Estimates for ideal, clean interfaces

Compound & Functional & Remark & Ideal work of separation [J m-2] \\
\hline
P63/mmc Ta2GaC(0001) on R-3m Ba2NF(0001) & ML-estimated r²SCAN+rVV10 & this method failed a lab check: work of separation & 1.29 \\
F-43m LuNiSb(110) on Cmc21 K2Se3(100) & ML-estimated r²SCAN+rVV10 & - & 1.98 \\
Pnnm PtGe2(101) on P6/mmm ScB2(0001) & ML-estimated r²SCAN+rVV10 & - & 3.5 \\
palladium(110) deposited on NdCd(100) & ML-estimated r²SCAN+rVV10 & - & 4.67 \\
tetrapalladium sulfide (100) deposited on LuRh$_{2}$(110) & ML-estimated r²SCAN+rVV10 & - & 3.7 \\
V$_{3}$S(110) deposited on cadmium(0001) & ML-estimated r²SCAN+rVV10 & - & 1.59 \\
Nb$_{2}$B$_{3}$(010) deposited on praseodymium oxysulfide (0001) & ML-estimated r²SCAN+rVV10 & this method failed a lab check: work of separation & 2.06 \\
P-6m2 NbN(10-11) on Pm-3m PdCu3(110) & ML-estimated r²SCAN+rVV10 & - & 3.75 \\